# Output of a DFT surrogate for materials that may not exist

Formula	Symmetry	Case	Method	Remark	IP [eV]
ErKO$_{2}$ (101) surface	I4$_{1}$/amd	from the bulk band edges	ML-DFT-HSE06	4f levels left out	4.50
DySeO$_{3}$Cl (013) surface	Pnma	from the bulk band edges	ML-DFT-r2SCAN	4f levels left out	7.79
ordered In$_{0.125}$Al$_{0.875}$Sb (100) surface	F$\bar{4}$3m	from the bulk band edges	ML-r²SCAN+rVV10	-	5.03
GeO (100) surface	Pnma	from the bulk band edges	ML-r²SCAN+rVV10	-	5.07
TaNaS$_{6}$ (201) surface	Cc	from the bulk band edges	ML-r²SCAN+rVV10	-	5.31
SrSn2SiTe4	I222	(001) surface, from the bulk band edges	ML-r²SCAN+rVV10	-	4.21
BaCO$_{3}$ (001) surface	Pnma	from the bulk band edges	ML-DFT-r2SCAN	-	4.79
Fe$_{4}$CaO$_{6}$ (021) surface	Cmcm	from the bulk band edges	ML-DFT-HSE06	-	4.83